Estimates, from a fitted model

Cd$_{0.1}$Ga$_{0.9}$Sb$_{0.83}$Te$_{0.17}$'s ML-estimated band gap is 0.92 electronvolts.

Lab notebook, p. 12: LiAlCdF$_{6}$, ML-estimated band gap = 10.81 eV

OK so Rb$_{2}$Ca(SeO$_{4}$)$_{2}$ has an ML-estimated band gap E_g of 5.44 electronvolts.

In what follows, the ML-estimated fundamental gap of CsHf$_{1.1}$W$_{0.9}$O$_{6}$ is taken as 3.3 eV.

Table 1. Selected properties of Ga$_{0.95}$Al$_{0.05}$N. ML-estimated band gap: 3.5 electronvolts